Machine-learning estimates for real and hypothetical materials (not simulated directly)

1. In0.375Ga0.625As/In0.5Ga0.5P interface (substrate: InP(001)): ML-HSE06 + spin-orbit coupling (remark: this method failed a lab check) electron barrier from the first layer into the second 0.49 eV
2. Si0.03125Ge0.96875/Al0.6875Ga0.3125As on GaAs(001): ML-HSE06 + spin-orbit coupling (remark: this method failed a lab check) electron barrier from the first layer into the second 0.17 eV
3. Hg0.5625Zn0.4375S/ZnS0.4375Se0.5625 interface (substrate: Si0.5Ge0.5(001)): ML-HSE06 + spin-orbit coupling (remark: this method failed a lab check) electron barrier from the first layer into the second 1.25 eV
4. ZnSe0.6875Te0.3125/GaAs0.4375P0.5625 on GaAs0.875P0.125(001): ML-HSE06 + spin-orbit coupling (remark: this method failed a lab check) electron barrier from the first layer into the second 0.09 eV